Neural-network predictions (not calculations).

| crystal | space group | case | functional | remark | result |
|---|---|---|---|---|---|
| V2ReTc | Fm-3m | - | ML-DFT (r2SCAN) | - | volume 14 Å³ per atom |
| C6H12CoF8O8 | No. 2 | - | ML-r2SCAN+rVV10 shifted to the HSE06 gap | - | refractive index at 589 nm 1.5 |
| calcium nickel tungsten oxide Ca2NiWO6 | No. 146 | - | ML-r2SCAN+U shifted to the HSE06 gap | - | birefringence at long wavelengths 0.021 |
| niobium oxytrifluoride (NbOF3) | No. 2 | - | ML-r2SCAN + SOC | - | valence spin splitting 0.0 meV |
| strontium zinc gallium germanide SrZn2GaGe | No. 107 | - | ML-DFT (r2SCAN) | - | highest plasma frequency 5.4 eV |
| Zr2ON2 | No. 139 | at T = 300 K | ML-DFT (r2SCAN) | - | lattice thermal conductivity (c) 18 W/(m K) |
| YScIn4Cu2Pt8 | No. 187 | - | ML-DFT (r2SCAN) | - | states at the Fermi level 0.38 per eV per atom |
| K12Fe4BP7O24 | I-4m2 | - | ML-r2SCAN+U | - | largest spin moment within a sphere 3.3 μB |
| SrCaO2 | Cm | - | ML-DFT (r2SCAN) | - | ionic permittivity 12 |
| AgFeO(SeO3) | No. 2 | - | ML-r2SCAN+U shifted to the HSE06 gap | - | efficiency of an ideal solar cell 0.5 μm thick by direct absorption 8 % |
| KH(100) (Fm-3m)/AlGaN2(010) (Pmc2_1) [wurtzite (10-10)] | - | - | ML-r2SCAN+rVV10 with HSE06 band edges | - | conduction offset (film less substrate) -1.0 eV |
| SrMnSiO5 | No. 15 | - | ML-r2SCAN + SOC | - | valence spin splitting 0.0 meV |
| Co2HfRh3 intermetallic | No. 123 | - | ML-DFT (r2SCAN) | - | wavelength (dip in reflectance) 548 nm |
| glassy Nb0.74N0.1H0.16 (mass density 2.285 g cm⁻³) | - | - | ML-r2SCAN+rVV10 | a learned potential made the glass | mean bond length 2.43 Å |
| Co5Be4Sn intermetallic | No. 123 | - | ML-DFT (r2SCAN) | - | colour CIELAB (L*) 77 |
| gallium telluride (GaTe) | No. 187 | - | ML-r2SCAN+rVV10 shifted to the HSE06 gap | - | refractive index at 589 nm 3.4 |